Predictions of a model fitted to DFT for known or invented materials

Calculations on amorphous Mg43Bi38Sc13Si6 oxide with an ML model of a learned potential yield a density of 4.80 g/cm³.
Calculations on Na3Li2La5Se10O30 (space group No. 5) with ML-r2SCAN meta-GGA yield a static permittivity of 11.4.
With ML-r²SCAN+rVV10, we obtain for a-S0.53Te0.27Ge0.12P0.08 (remark: a learned potential made the glass) a Young's modulus of 15.6 GPa.
Calculations on Bi on S's site in S (space group P3121) with ML-r²SCAN+rVV10 with HSE06 band edges (remark: further charges may be stable) yield a transition level above valence band (0/-1) of 1.39 eV.
Calculations on a-Hf0.76Ba0.24O1.76 with ML-r²SCAN+rVV10 (remark: a learned potential made the glass) yield a Young's modulus of 101 GPa.
Calculations on ScCrSiO5 (space group No. 19) with ML-r²SCAN+U+rVV10 yield a predicted band gap of 3.12 eV.
With ML-HSE06+SOC, we obtain for the ZnSe0.875S0.125/Zn0.4375Cd0.5625S0.6875Se0.3125 heterojunction grown on ZnSe0.875Te0.125(001) (remark: this method failed a lab check) a hole barrier from the first layer into the second of 0.35 eV.
Calculations on an Al3Hf gate electrode on HfO2, interfacial oxygen 7 nm⁻² with ML-r2SCAN meta-GGA (remark: a learned potential made the glass) yield a unrelaxed work of separation of 3.13 J/m².
Calculations on BaLaV2O6 (space group P-1) with ML-PBEsol+U yield a static permittivity of 42.4.
Calculations on IrCdIn (space group Pmmm) with ML-r2SCAN meta-GGA yield a plasma frequency of 5.31 eV.
Calculations on N vacancy migration in Mg2PbN (space group No. 161) (path: the easiest) with ML-r²SCAN on a learned potential's paths yield a migration barrier of 1.63 eV.
With ML-r2SCAN meta-GGA, we obtain for a (101)-oriented surface of Zr3W8SiO32 (space group No. 5) a surface energy of 0.74 J/m².
Calculations on a (001)-oriented surface of CaZrO3 (space group No. 62) with ML-r2SCAN meta-GGA yield an ionization potential of 6.11 eV.
With ML-HSE06+SOC, we obtain for the InSb0.0625As0.9375/In0.3125Al0.5Ga0.1875P heterojunction grown on GaAs(001) (remark: this method failed a lab check) an electron barrier from the first layer into the second of 0.72 eV.
Calculations on amorphous Ge51Ti26Nb23 oxide with ML-r²SCAN with HSE06's shift (remark: a learned potential made the glass; this method failed a lab check) yield a predicted Tauc gap of 4.54 eV.
With ML-r2SCAN meta-GGA, we obtain for a ScTc gate electrode on HfSiO4 (remark: a learned potential made the glass) a unrelaxed work of separation of 2.81 J/m².